Estimated by a model fitted to DFT

Q: What does ML-predicted HSE06 give for interstitial vanadium complexed with Hf-site Be in baddeleyite-type HfO2?
A: The E_bind (Be(Hf)²⁻ + vanadium(i)¹⁻ ⇌ (Be(Hf)–vanadium(i))³⁻, > 0 is attractive) is 0.59 eV.

Q: What does estimated r²SCAN give for Hf interstitial migration in F1 O1 Y1 in R-3m (rhombohedral, charge state 0)?
A: The migration barrier is 1.8 eV.

Q: What does estimated HSE06 give for the Vac(Si)-P(C) complex in 4H-SiC in P6_3mc (remark: shallow levels aren't counted)?
A: The ε(2−/1−) − Ev is 2.39 eV.

Task: estimate the surrogate HSE06 result for Cd on Ga's site next to Si on O's site in β-Ga2O3 in C2/m.
Answer: E_bind (EF at midgap, > 0 is attractive) 2.15 eV

Task: estimate the estimated HSE06 result for interstitial vanadium complexed with O-site F in rutile SnO2 in P4_2/mnm (remark: shallow levels aren't counted).
Answer: ε(1+/2+) − Ev 2.33 eV

Task: estimate the ML-estimated HSE06 result for the Li(i)-Zn(Ge) complex in Ge.
Answer: E_bind (Zn(Ge)²⁻ + Li(i)¹⁺ ⇌ (Zn(Ge)–Li(i))¹⁻, > 0 is attractive) 0.71 eV

Q: What does surrogate HSE06 give for the C(i)-Ge(Si) complex in alpha-quartz SiO2?
A: The E_bind (EF at midgap, > 0 is attractive) is 0.55 eV.

Q: What does ML-r²SCAN give for the As–vacancy pair moving on the O sublattice in O2 Zr1 in P2_1/c (monoclinic, charge state +3)?
A: The migration barrier is 2.52 eV.

Task: estimate the surrogate HSE06 result for the Mg(Ga)-Hf(Ga) complex in Ga1 N1.
Answer: E_bind (EF at the VBM, > 0 is attractive) 0.41 eV

Task: estimate the ML-HSE06 result for the Y(Hf)-Lu(Hf) complex in Hf1 O4 Zr1 in Pc (an ordered alloy) (remark: shallow levels aren't counted).
Answer: ε(1+/2+) − Ev 0.4 eV

Task: estimate the ML-estimated r²SCAN result for Ba interstitial migration in Li1 O3 Ta1 in R3c (rhombohedral, charge state +2).
Answer: migration barrier 2.3 eV

Task: estimate the surrogate r²SCAN result for Hf migration by the vacancy mechanism in Y2O3 in Ia-3 (bixbyite, on Y's site, paired with a vacancy of Y, charge -2).
Answer: migration barrier 3.19 eV

Task: estimate the surrogate HSE06 result for the N(O)-Mg(Sn) complex in alpha-SnO in P4/nmm.
Answer: E_bind (Mg(Sn)⁰ + N(O)¹⁻ ⇌ (Mg(Sn)–N(O))¹⁻, > 0 is attractive) 0.11 eV

Q: What does estimated r²SCAN give for the Sn–vacancy pair moving on the Si sublattice in Si (charge state -2)?
A: The migration barrier is 1.56 eV.

Q: What does ML-predicted HSE06 give for the Vac(Cu)-P(Cu) complex in Cu2 O1 in Pn-3m?
A: The E_bind (neutral defects, > 0 is attractive) is 1.68 eV.

Task: estimate the ML-HSE06 result for the Vac(Ti)-S(O) complex in anatase TiO2 (remark: shallow levels aren't counted).
Answer: ε(2+/3+) − Ev 2.05 eV